Q: What does ML-r²SCAN give for rhombohedral MgPb2Sr [R-3m, no. 166]?
A: The formation energy is -0.4 eV/atom.

Task: estimate the ML-r²SCAN+rVV10 result for 2L-HgPSe3 (remark: this method failed a lab check).
Answer: work of separation 0.27 J/m²

Task: estimate the ML-r²SCAN result for tetragonal Au3Ba6CoZn6 [P4/mmm, no. 123].
Answer: formation energy -0.3 eV/atom

Q: What does ML-r²SCAN+U give for Ni4Bi5Pt2O20 [Fd-3m]?
A: The shear modulus is 75 GPa.

Q: What does ML-r²SCAN give for rhombohedral Al3BiO12Y4 [R-3, no. 148]?
A: The formation energy is -3.3 eV/atom.

Task: estimate the ML-HSE result for amorphous Al17.3Si12.6Sr9.4O60.6 (remark: a learned potential made the glass).
Answer: estimated gap with tail states 5.3 eV

Q: What does ML-r²SCAN+rVV10 give for a (1-11) slab of triclinic F9KS2 [P-1, no. 2]?
A: The surface energy is 0.2 J/m2.

Task: estimate the ML-r²SCAN result for a (010) slab of orthorhombic O4SiZn2 [Fddd, no. 70].
Answer: ionization energy 7.4 eV

Q: What does ML-r²SCAN+rVV10 with HSE06 band edges give for CaI2(0001) on Mg3Sb2(10-11)?
A: The valence offset (film less substrate) is -3.6 eV.

Q: What does ML-HSE06 + SOC give for AlAs/Al0.375Ga0.625As on AlAs(001) (remark: this method failed a lab check)?
A: The electron barrier from the first layer into the second is 0.2 eV.

Task: estimate the ML-r²SCAN+rVV10 result for amorphous GaAsSe (atomic ratio Ga:As:Se = 49:19:32) (remark: a learned potential made the glass).
Answer: formation energy -0.4 eV/atom

Q: What does ML-RPBE give for the (100) surface of BiGeO4 [P21/c]?
A: The adsorption energy of O by RPBE is 3.6 eV.

Task: estimate the ML-r²SCAN+rVV10 result for amorphous Al27.6Sr15.5O56.9 (remark: a learned potential made the glass).
Answer: formation energy -3.3 eV/atom

Q: What does ML-r²SCAN+rVV10 give for amorphous Hf90Mo7Al3 oxynitride with 50% N (remark: a learned potential made the glass)?
A: The density is 9.7 g/cm³.

Q: What does ML-DD-RSH-CAM give for Cl incorporated on the O sublattice (Cl_O) in maricite-type AgMgO4V (remark: further charges may be stable)?
A: The transition level above valence band (+1/0) is 2.2 eV.

Task: estimate the ML-r²SCAN result for Ca2ZnCoO6 [P21/c] (remark: without LO-TO splitting).
Answer: highest zone-center phonon frequency 646 cm-1

Q: What does ML-HSE06 on a learned potential's paths give for Ru migration by the interstitial mechanism in Ra2YbRuO6 [Fm-3m] (charge: 2, path: the easiest)?
A: The migration barrier is 1.2 eV.

Q: What does ML-r²SCAN+rVV10 give for Cs2La2HfSe6 [I-4]?
A: The hole mass is 1.1 m_e.

Q: What does ML-PBE0 give for double perovskite GaO6Sr2Ta [Fm-3m, no. 225]?
A: The electronic permittivity is 3.9.

Task: estimate the ML-r²SCAN+U result for cubic Ag2CoN6O12Pb [Fm-3, no. 202].
Answer: hole mass 1.8 m_e

Task: estimate the ML-r²SCAN+rVV10 with HSE06 band edges result for La2Si2O7(011) on cubic La2O3(110).
Answer: valence offset (film less substrate) -0.6 eV

Q: What does an ML model of a learned potential give for amorphous Si–Sc–Mg–O–N (26.6 at.% Si, 6 at.% Sc, 4.9 at.% Mg, 53.1 at.% O and 9.4 at.% N)?
A: The density is 2.7 g/cm³.

Q: What does ML-HSE give for monoclinic ClIn2S3Tl [C2, no. 5]?
A: The estimated band gap is 3.0 eV.

Task: estimate the ML-r²SCAN result for the (21-30) surface of BaAg3Te3 [P63/m].
Answer: work function 4.9 eV